Crystal; Symmetry; Case; Method; Result
monoclinic Cd₂GaAu₃O₈; #4; T/K = 300; ML-r2SCAN+U; κph ∥ c 4.5 W m⁻¹ K⁻¹
CsSr3I6Cl3; Pc; -; ML-r2SCAN+rVV10; stiffness coefficient c13 14 GPa